| formula | symmetry | theory | oxygen adsorption energy calculated with the r²SCAN functional [eV] |
|---|---|---|---|
| hexagonal Ti4GeN2(10-13) surface | P63/mmc | ML-r2SCAN | -3.32 |